Machine-learning estimates for real and hypothetical materials.

In0.25Ga0.75As0.25P0.75/GaAs0.125P0.875 on GaAs(001)
functional: ML-HSE06 + SOC
remark: this method failed a lab check
valence band step from the second layer to the first layer: -0.05 eV

GaAs$_{0.5625}$P$_{0.1875}$Sb$_{0.25}$–Si$_{0.59375}$Ge$_{0.40625}$ heterointerface grown on Ge(110)
functional: ML-HSE06 + SOC
remark: this method failed a lab check
valence band step from the second layer to the first layer: 0.10 eV

AlSb–MgSe heterointerface grown on InP(001)
functional: ML-HSE06 + SOC
remark: this method failed a lab check
valence band step from the second layer to the first layer: 2.45 eV

GaAs$_{0.375}$Sb$_{0.625}$–In$_{0.4375}$Al$_{0.5625}$As heterointerface grown on InAs(001)
functional: ML-HSE06 + SOC
remark: this method failed a lab check
valence band step from the second layer to the first layer: 0.64 eV

GaAs$_{0.875}$P$_{0.125}$–Al$_{0.5625}$Ga$_{0.4375}$As heterointerface grown on GaAs(001)
functional: ML-HSE06 + SOC
remark: this method failed a lab check
valence band step from the second layer to the first layer: 0.29 eV

In$_{0.6875}$Ga$_{0.3125}$P–In$_{0.0625}$Ga$_{0.9375}$As$_{0.9375}$P$_{0.0625}$ heterointerface grown on GaP(001)
functional: ML-HSE06 + SOC
remark: this method failed a lab check
valence band step from the second layer to the first layer: -0.42 eV

Al$_{0.625}$Ga$_{0.375}$As–Al$_{0.25}$Ga$_{0.75}$As heterointerface grown on In$_{0.25}$Al$_{0.75}$As(001)
functional: ML-HSE06 + SOC
remark: this method failed a lab check
valence band step from the second layer to the first layer: -0.23 eV

Hg0.4375Cd0.5625Te/CdTe on GaSb(001)
functional: ML-HSE06 + SOC
remark: this method failed a lab check
valence band step from the second layer to the first layer: 0.23 eV

Cd$_{0.875}$Mg$_{0.125}$S$_{0.9375}$Se$_{0.0625}$–GaAs$_{0.4375}$P$_{0.5625}$ heterointerface grown on Hg$_{0.4375}$Cd$_{0.5625}$S(001)
functional: ML-HSE06 + SOC
remark: this method failed a lab check
valence band step from the second layer to the first layer: -1.38 eV

In$_{0.1875}$Ga$_{0.8125}$P–Al$_{0.6875}$Ga$_{0.3125}$As$_{0.6875}$Sb$_{0.3125}$ heterointerface grown on GaAs(001)
functional: ML-HSE06 + SOC
remark: this method failed a lab check
valence band step from the second layer to the first layer: -0.55 eV

AlAs$_{0.125}$P$_{0.875}$–Al$_{0.4375}$Ga$_{0.5625}$As$_{0.8125}$Sb$_{0.1875}$ heterointerface grown on In$_{0.3125}$Al$_{0.6875}$P(001)
functional: ML-HSE06 + SOC
remark: this method failed a lab check
valence band step from the second layer to the first layer: -1.09 eV

Si$_{0.15625}$Ge$_{0.84375}$–Al$_{0.875}$Ga$_{0.125}$As$_{0.8125}$P$_{0.1875}$ heterointerface grown on Ge$_{0.9}$Sn$_{0.1}$(001)
functional: ML-HSE06 + SOC
remark: this method failed a lab check
valence band step from the second layer to the first layer: 1.03 eV